Output of a DFT surrogate for known or invented materials (not calculations):

crystal & symmetry & system & method & remark & result \\
\hline
CdInAsS & R3m & Hᵢ & ML-r²SCAN+rVV10 with HSE06 band edges & further charges may be stable & (0/+1) CTL above the VBM 0.91 eV \\
HfZr₂N & P4/nmm & (1 1 0) face & ML-PBEsol & - & vacuum work function 3.69 eV \\
CsRbSn₂P₂ & P2₁/m & (0 1 0) face & ML-r²SCAN & - & valence band maximum below the vacuum level 2.97 eV \\
SrMg₂Fe₂Cu₂P₄ & Amm2 & - & ML-r²SCAN & - & modulus of rigidity (G) 47.9 GPa \\
CdTe/MgSe0.25Te0.75 on Zn0.4375Mg0.5625Te(110) & - & - & ML-HSE06+SOC & this method failed a lab check & hole barrier from the first layer into the second layer 0.96 eV \\
ZnGeO3 & R-3 & (10-11) surface, from the bulk band edges & ML-r²SCAN & - & valence band maximum below the vacuum level 8.41 eV \\
Pa₂Al₆Ni₅PbO₂₀ & P1 & (0 1 -1) face & an ML model of the study of adsorption in HSE06 (starting from r²SCAN's structures) & - & ΔE_O* (HSE06) 2.27 eV \\
Hf & P6₃/mmc & single gold impurity atom & ML-r²SCAN & - & solution energy E_sol (elemental solute reference) -0.46 eV \\
Ca₆Al₆Se₁₀S₅ & Pbam & - & ML-r²SCAN+rVV10 & - & bulk modulus B_0 46.1 GPa \\
a-SiO₂/(B,Tm)O_x/a-HfO₂ (B:Tm = 75:25 in the interlayer) & - & - & ML-r²SCAN & a learned potential made the glass; this method failed a lab check; the HfO2 is largely crystalline & Vth change -0.189 V \\
SrSc₂SnIn₄ & R-3m & - & ML-r²SCAN & - & intraband plasma frequency 3.71 eV \\
Ca₄La₆Al₂₁In₃NiAg₁₂ & P-1 & - & ML-r²SCAN & - & modulus of rigidity (G) 44.4 GPa \\
LaNi₂ & I4/mmm & (0 0 1) face & ML-r²SCAN & - & vacuum work function 2.72 eV \\
La₂Si₂O₇ & P-1 & Ga_Si & ML-r²SCAN with HSE06 band edges & further charges may be stable & (-1/0) CTL above the VBM 1.32 eV \\
bilayer Ga2Te5 & - & - & ML-r²SCAN+rVV10 & this method failed a lab check & work of separation 0.280 J m-2 \\
Y4CuAg2AuS8 & P-1 & - & ML-r²SCAN & - & average LTC at 300 K excluding isotope scattering, from r2SCAN Boltzmann transport calculations 0.81 W/m·K \\
Ta₄Sb₂Pd₃S₁₅ & Cmcm & neutral V_S, in the sulfur-rich limit & ML-r²SCAN+rVV10 & - & E_f 1.68 eV \\
amorphous Si₂₅.₃B₆.₉Y₄.₅Al₄.₁O₂₉.₆N₂₉.₆ & - & - & ML-r²SCAN+rVV10 & a learned potential made the glass & density 3.01 g/cc \\
amorphous Al₂₈.₄La₁₁.₆O₆₀ & - & - & ML-r²SCAN with HSE06's shift & a learned potential made the glass; this method failed a lab check & estimated optical band gap (Tauc) 6.05 eV \\
Li₄CoCr₃O₈ & Fmm2 & - & ML-r²SCAN+U & - & modulus of rigidity (G) 96 GPa \\
SiO₂ & Pnma & (1 0 1) face & ML-r²SCAN+rVV10 & - & γ_surf 0.78 J m-2 \\
Al₃AgPH₇C₁₀N₉ & P-1 & - & ML-r²SCAN & - & ion-clamped dielectric constant (r²SCAN) 3.04 \\
Y₂SiO₅(10-1) with a ZrS₂(0001) overlayer & - & - & ML-r²SCAN+rVV10 & this method failed a lab check & work of separation 0.41 J m-2 \\
Ti8Ga3Cu2AgRu10 & P4/mmm & - & ML-r²SCAN & - & intraband plasma frequency 3.15 eV \\
BeO(0001)A on a MgPSe₃(0001) substrate & - & - & ML-r²SCAN+rVV10 with HSE06 band edges & - & hole barrier from the film into the substrate -2.10 eV \\
Li2CuFeAs4O9 & Cm & - & ML-r²SCAN+U & - & bulk modulus B_0 44.5 GPa \\
CaAl2Se4 & Cccm & - & ML-r²SCAN and r²SCAN+rVV10 & - & static dielectric constant 10.3 \\
Al₃O₃P & P6₃/m & - & ML-HSE06 & - & enthalpy of formation -2.33 eV per atom \\
Y₂SiO₅(20-1) with a ZnTe(110) overlayer & - & - & ML-r²SCAN+rVV10 & this method failed a lab check & work of separation 0.55 J m-2 \\
Rb₄YB₃RuO₁₁ & P-1 & (1 0 -1) face & ML-RPBE & - & ΔE_H (RPBE) -1.56 eV \\
Mg2Au2Ru & I4/mmm & (110) surface & ML-r²SCAN & - & vacuum work function 4.29 eV \\
amorphous SnBTe₈ & - & - & ML-r²SCAN with HSE06's shift & a learned potential made the glass; this method failed a lab check & estimated optical band gap (Tauc) 0.47 eV \\